Estimates for ideal, clean interfaces

- tetragonal PtS(110)/rhombohedral Sr2NBr(10-11) interface: estimated r2SCAN+rVV10 work of separation 1.29 J/m²
- rutile IrO2(100)/hexagonal GaS(0001) interface: estimated r2SCAN+rVV10 (remark: this method failed a lab check: work of separation) work of separation 0.38 J/m²
- monoclinic Ir4Si5(10-1)/orthorhombic SrCaSi(100) interface: estimated r2SCAN+rVV10 (remark: this method failed a lab check: work of separation) work of separation 1.7 J/m²
- cubic YbHg(110)/orthorhombic LaYO3(001) interface: estimated r2SCAN+rVV10 (remark: this method failed a lab check: work of separation) work of separation 1.66 J/m²
- bcc W(100)/fcc Rh(100) interface: estimated r2SCAN+rVV10 work of separation 5.87 J/m²
- rhombohedral LiCoO2(10-14)/cubic MgAl2O4(100) interface: estimated r2SCAN+rVV10 work of separation 2.06 J/m²
- cubic InP(110)/cubic CoCr2O4(110) interface: estimated r2SCAN+rVV10 work of separation 1.22 J/m²
- tetragonal SrHCl(001)/rhombohedral Ba3Nb2O8(01-12) interface: estimated r2SCAN+rVV10 work of separation 0.48 J/m²